Machine-learning estimates, not calculations

1. Pnnm Ti2Se(100) on P4132 Ta3Al2C(100): ML-estimated r²SCAN+rVV10 work of separation 3.6 J/m²
2. tetragonal Zr₂Ni (110)/rock-salt NaI (100) interface: ML-estimated r²SCAN+rVV10 (remark: this method failed a lab check: work of separation) work of separation 0.8 J/m²
3. cubic TiC (100)/rhombohedral Sb₂Te₃ (0001) interface: ML-estimated r²SCAN+rVV10 (remark: this method failed a lab check: work of separation) work of separation 0.5 J/m²
4. tetragonal TaO₂ (100)/orthorhombic HfSi (001) interface: ML-estimated r²SCAN+rVV10 work of separation 1.3 J/m²
5. hcp Tl (0001)/B2 HoRh (111) interface: ML-estimated r²SCAN+rVV10 work of separation 2.1 J/m²
6. cubic Mo₃Ge (100)/orthorhombic W₂C (111) interface: ML-estimated r²SCAN+rVV10 work of separation 5 J/m²
7. L12 Ni₃Si (100)/fcc Pt (111) interface: ML-estimated r²SCAN+rVV10 work of separation 5 J/m²
8. Pm-3m ScPt(111) on Cmm2 V2MoO8(010): ML-estimated r²SCAN+rVV10 (remark: this method failed a lab check: work of separation) work of separation 4.3 J/m²
9. tetragonal Ti₂N (111)/cubic BaSe (100) interface: ML-estimated r²SCAN+rVV10 (remark: this method failed a lab check: work of separation) work of separation 1.2 J/m²
10. tetragonal TiAl (101)/tetragonal Hf₃Ge₂ (110) interface: ML-estimated r²SCAN+rVV10 work of separation 3.6 J/m²
11. tetragonal Pt₃Ge (101)/cubic ZrRh₃ (110) interface: ML-estimated r²SCAN+rVV10 work of separation 4.2 J/m²
12. WC-type MoP (10-11)/bcc Na (110) interface: ML-estimated r²SCAN+rVV10 work of separation 1.4 J/m²
13. hexagonal Ti (10-11)/hexagonal WC (11-20) interface: ML-estimated r²SCAN+rVV10 work of separation 6.4 J/m²
14. 1T-PtTe₂ (0001)/rhombohedral NaYS₂ (0001) interface: ML-estimated r²SCAN+rVV10 (remark: this method failed a lab check: work of separation) work of separation 0.4 J/m²
15. Na (110) on scheelite-type CaMoO₄ (001): ML-estimated r²SCAN+rVV10 (remark: this method failed a lab check: a work of adhesion's change between two substrates) work of separation 0.6 J/m²
16. rock-salt InTe (110)/tetragonal Pr₂O₂Te (103) interface: ML-estimated r²SCAN+rVV10 (remark: this method failed a lab check: work of separation) work of separation 0.7 J/m²
17. monoclinic TaAs₂ (20-1)/cubic Ba₃SnO (111) interface: ML-estimated r²SCAN+rVV10 work of separation 2 J/m²
18. P-6m2 MoC(10-10) on I4/mcm RbN3(112): ML-estimated r²SCAN+rVV10 (remark: this method failed a lab check: work of separation) work of separation 0.7 J/m²
19. hexagonal Mg (10-10)/cubic Li₂S (111) interface: ML-estimated r²SCAN+rVV10 (remark: this method failed a lab check: work of separation) work of separation 0.4 J/m²
20. Cmcm La3TaO7(001) on P-4m2 Si3Ge(112) [diamond structure (110)]: ML-estimated r²SCAN+rVV10 work of separation 1.8 J/m²
21. WC-type ZrTe (10-11)/hexagonal Nb₃Te₄ (10-10) interface: ML-estimated r²SCAN+rVV10 work of separation 1.7 J/m²
22. cubic HfO₂ (111)/cubic AlP (110) interface: ML-estimated r²SCAN+rVV10 work of separation 1.3 J/m²
23. monoclinic Ni₃Sn₄ (100)/orthorhombic CrB (021) interface: ML-estimated r²SCAN+rVV10 work of separation 3.5 J/m²
24. fcc Ag (110)/hexagonal Tc (0001) interface: ML-estimated r²SCAN+rVV10 work of separation 2.8 J/m²